Calculated results with some random noise added

Crystal & Symmetry & Case & Method & Remark & Result \\
\hline
alpha-quartz SiO2 & P3_221, #154 & Hf-F pair (Hf_Si–F_i) & approximate DFT-HSE06 & the host may rearrange around Hf_Si–F_i(0); Hf_Si–F_i can rearrange into a lower defect; F_i can rearrange into a lower defect & E_bind (positive if bound) for neutral defects 0.87 eV \\
α-Al2O3 & - & La-Mg pair (La_Al–Mg_Al) & approximate DFT-HSE06 & - & E_bind (positive if bound) for EF at midgap 0.39 eV \\
GaAs (gallium arsenide) & - & C-S pair (C_As–S_As) & approximate DFT-HSE06 & - & E_bind (positive if bound) for EF at the VBM 0.22 eV \\
ferroelectric orthorhombic HfO2 & - & Mg-Ti pair (Mg_Hf–Ti_Hf) & approximate DFT-HSE06 & Mg_Hf–Ti_Hf(-4) may not be converged & E_bind (positive if bound) for (Mg_Hf–Ti_Hf)′′′′ from Mg_Hf′′ + Ti_Hf′′ -0.9 eV \\
GaN (gallium nitride) & - & Be-vacancy pair (Be_Ga–V_N) & approximate DFT-HSE06 & - & E_bind (positive if bound) for (Be_Ga–V_N)^× from Be_Ga′ + V_N^• 1.41 eV \\
monoclinic InGaZnO4 (indium gallium zinc oxide) & P2/m, #10 & Hf-Sn pair (Hf_In–Sn_In), an ordered alloy & approximate DFT-HSE06 & - & E_bind (positive if bound) for (Hf_In–Sn_In)^•• from Hf_In^• + Sn_In^• -0.12 eV \\
Ge & - & Ga-Sn pair (Ga_Ge–Sn_Ge) & approximate DFT-HSE06 & - & E_bind (positive if bound) for EF at the CBM 0.1 eV \\
zircon-type HfSiO4 & - & Al-La pair (Al_Si–La_Hf) & approximate DFT-HSE06 & Al_Si–La_Hf can rearrange into a lower defect & E_bind (positive if bound) for (Al_Si–La_Hf)^× from Al_Si^× + La_Hf^× 0.02 eV \\
CuAu-I ordered In0.5Ga0.5As & P-4m2, #115 & Zn-vacancy pair (Zn_Ga–V_As), an ordered alloy & approximate DFT-HSE06 & - & E_bind (positive if bound) for neutral defects 1.08 eV \\
β-Ga2O3 & - & Be-Si pair (Be_Ga–Si_Ga) & approximate DFT-HSE06 & - & E_bind (positive if bound) for EF at midgap 0.61 eV \\
sinoite (Si2N2O) & - & C-vacancy pair (C_N–V_N) & approximate DFT-HSE06 & C_N–v_N(+1) can rearrange into a lower defect; C_N–v_N can rearrange into a lower defect; v_N can rearrange into a lower defect & E_bind (positive if bound) for (C_N–V_N)^• from C_N^× + V_N^• 0.34 eV \\
ZnO (zinc oxide) & - & Cl-S pair (Cl_O–S_O) & approximate DFT-HSE06 & - & E_bind (positive if bound) for EF at the CBM -0.24 eV \\
4H-SiC & P63mc & Ge on Si's site next to S on C's site & approximate DFT-HSE06 & - & E_bind (positive if bound) for (Ge_Si–S_C)^•• from Ge_Si^× + S_C^•• 0.3 eV \\
diamond cubic Si & Fd-3m & Al on Si's site next to N on Si's site & approximate DFT-HSE06 & - & E_bind (positive if bound) for (Al_Si–N_Si)^× from Al_Si′ + N_Si^• 1.31 eV \\
AlN (aluminum nitride) & - & Mg-vacancy pair (Mg_Al–V_Al) & approximate DFT-HSE06 & Mg_Al–v_Al can rearrange into a lower defect; v_Al can rearrange into a lower defect & E_bind (positive if bound) for neutral defects 0.43 eV \\
tetragonal SrTiO3 & I4/mcm & F on O's site next to Mg on Ti's site & approximate DFT-HSE06 & sensitive to the host's soft mode; the perfect host can distort, which the reference lacks; the host may rearrange around F_O–Mg_Ti(+1); the host may rearrange around Mg_Ti(0) & E_bind (positive if bound) for (F_O–Mg_Ti)^• from F_O^• + Mg_Ti^× 0.12 eV \\
HfZrO4 & Pc & Sr on Hf's site next to Y on Hf's site, an ordered alloy & approximate DFT-HSE06 & - & E_bind (positive if bound) for (Sr_Hf–Y_Hf)′ from Sr_Hf^× + Y_Hf′ 0.52 eV \\
zinc-blende Si0.5Ge0.5 & - & vacancy-F pair (V_Si–F_i), an ordered alloy & approximate DFT-HSE06 & v_Si–F_i(0) can rearrange into a lower defect; F_i can rearrange into a lower defect & E_bind (positive if bound) for EF at midgap 1.56 eV \\
zircon-type ZrSiO4 & - & N-Y pair (N_O–Y_Zr) & approximate DFT-HSE06 & - & E_bind (positive if bound) for (N_O–Y_Zr)^× from N_O^• + Y_Zr′ 0.73 eV \\
β-Si3N4 & P63/m & C on Si's site next to interstitial O & approximate DFT-HSE06 & some electrons of C_Si–O_i(-6) may be the host's own; C_Si–O_i(-6) may not be converged; C_Si–O_i can rearrange into a lower defect; C_Si(-4) can rearrange into a lower defect; some electrons of C_Si(-4) may be the host's own; C_Si(-4) may not be converged; the host may rearrange around O_i(-2) & E_bind (positive if bound) for EF at the CBM -1.56 eV \\
cubic Sc2O3 & Ia-3, #206 & N-Zr pair (N_O–Zr_Sc) & approximate DFT-HSE06 & - & E_bind (positive if bound) for (N_O–Zr_Sc)^• from N_O^× + Zr_Sc^• -0.2 eV \\
molybdenite (MoS2) & P6_3/mmc, #194 & Cl-Ti pair (Cl_S–Ti_Mo) & approximate DFT-HSE06 & - & E_bind (positive if bound) for EF at the VBM 1.31 eV \\
monoclinic ZrO2 & - & Ge-Ti pair (Ge_Zr–Ti_Zr) & approximate DFT-HSE06 & - & E_bind (positive if bound) for (Ge_Zr–Ti_Zr)′′′ from Ge_Zr′′ + Ti_Zr′ -0.33 eV \\
hexagonal La2O3 & P-3m1, #164 & Si-Zr pair (Si_La–Zr_La) & approximate DFT-HSE06 & the host may rearrange around Si_La–Zr_La(-2) & E_bind (positive if bound) for (Si_La–Zr_La)′′ from Si_La′ + Zr_La′ 0.92 eV \\